ML estimates for materials that may not exist (not calculations).

compound, space group, method, universal anisotropy index
orthorhombic LiN3Si2, "Cmc2_1, orthorhombic", ML-r²SCAN, 0.110
monoclinic CaMgY6, "C2/m, monoclinic", ML-r²SCAN, 1.42
hexagonal B6C3Th2Y, "P6/mmm, hexagonal", ML-r²SCAN, 0.182
Zn3Sn4, C2/m, ML-r²SCAN, 0.99
Y2O2(BaN2), P-3m1, ML-r²SCAN, 0.38
monoclinic Ba2InSn, "P2_1/m, monoclinic", ML-r²SCAN, 0.55
tetragonal GaHg2La2, "P4/mbm, tetragonal", ML-r²SCAN, 1.37
hexagonal AlGa3La4P8, "P6/mmm, hexagonal", ML-r2SCAN+rVV10, 0.45
monoclinic FNb2Ti2, "C2/c, monoclinic", ML-r²SCAN, 0.64
tetragonal Ge3Pd3Pt5Ru2Sn2, "I4_122, tetragonal", ML-r²SCAN, 0.38
tetragonal AuBNb, "P4/nmm, tetragonal", ML-r²SCAN, 0.92
rhombohedral AgCuIn2S4, "R3m, rhombohedral", ML-r²SCAN, 2.13